Surrogate-model predictions for real and hypothetical materials.

Task: estimate the ML-r2SCAN meta-GGA result for the Ni–Cu antisite pair in NiCu in Cm, monoclinic (charge: 0).
Answer: formation energy of a close antisite pair -0.06 eV

Q: What does ML-r2SCAN+U+rVV10 give for the (010) facet of KCuO2 in Cmcm, orthorhombic?
A: The ionisation energy is 3.86 eV.